1. Sn3SrTe4 (#139): ML-DFT-r2SCAN r2SCAN gap without the coupling 0.30 eV
2. Cs6Si3TeSe2S6 (#12): ML-DFT-r2SCAN r2SCAN gap without the coupling 2.92 eV
3. CeLa2Cs2S6 (#12): ML-DFT-r2SCAN r2SCAN gap without the coupling 1.52 eV
4. BeLi6Na2Ge3O11 (#119): ML-DFT-r2SCAN r2SCAN gap without the coupling 4.67 eV
5. C4H3N3O4Mg (Pca21): ML-DFT-r2SCAN r2SCAN gap without the coupling 2.91 eV
6. Na2As4S7 (#15): ML-DFT-r2SCAN r2SCAN gap without the coupling 1.94 eV
7. Mn2C3O9 (#67): ML-DFT-r2SCAN r2SCAN gap without the coupling 1.03 eV
8. C2H6N6O2 (#65): ML-DFT-r2SCAN r2SCAN gap without the coupling 3.49 eV